Surrogate-model predictions

According to ML-r²SCAN+rVV10, cubic LuRh₂(100) deposited on hexagonal Zr(101̄0) has a work of separation of 4.7 J/m². At the ML-r²SCAN+rVV10 level, fcc Pb(111) deposited on orthorhombic Mo₂C(101) shows a work of separation of 2.4 J/m². According to ML-r²SCAN+rVV10, I4/mcm TiSb2(110) on Im-3m Na(110) has a work of separation of 1.2 J/m². At the ML-r²SCAN+rVV10 level, body-centered tetragonal In(110) deposited on orthorhombic PtGe(001) shows a work of separation of 1.6 J/m². According to ML-r²SCAN+rVV10, orthorhombic TcP₃(100) deposited on antiperovskite K₃OI(110) has a work of separation of 0.5 J/m². According to ML-r²SCAN+rVV10, I4/mmm NbGa3(101) on Immm K2PtS2(011) (remark: this method failed a lab check: work of separation) has a work of separation of 0.7 J/m². According to ML-r²SCAN+rVV10, cubic YbHg(100) deposited on orthorhombic Nb₂B₃(010) has a work of separation of 2.7 J/m². At the ML-r²SCAN+rVV10 level, Pnnm Pd2B(101) on Pnma Sr2Ge(001) (remark: this method failed a lab check: work of separation) shows a work of separation of 2 J/m². According to ML-r²SCAN+rVV10, P42/mnm TaO2(101) on Fm-3m Al(111) has a work of separation of 2 J/m². According to ML-r²SCAN+rVV10, I4/mcm Nb5Si3(110) on P21/m ZrS3(001) (remark: this method failed a lab check: work of separation) has a work of separation of 3.1 J/m². According to ML-r²SCAN+rVV10, AlB2-type YSi₂(101̄1) deposited on tetragonal NbAs(101) has a work of separation of 2 J/m². At the ML-r²SCAN+rVV10 level, cubic ZrRh₃(100) deposited on cubic ZrMo₂(111) shows a work of separation of 5.5 J/m². At the ML-r²SCAN+rVV10 level, orthorhombic PtGe₂(110) deposited on perovskite CaSnO₃(010) (remark: this method failed a lab check: work of separation) shows a work of separation of 1.2 J/m². At the ML-r²SCAN+rVV10 level, Cd(0001) on HfSiO4(101) (zircon structure) (remark: this method failed a lab check: a work of adhesion's change between two substrates) shows a work of separation of 0.8 J/m². At the ML-r²SCAN+rVV10 level, β-Ta₂N(112̄1̄) deposited on rock-salt ErAs(100) shows a work of separation of 2.3 J/m². At the ML-r²SCAN+rVV10 level, tetragonal Hf₅Te₄(110) deposited on hexagonal Pt₂Ge(112̄1) shows a work of separation of 2.1 J/m².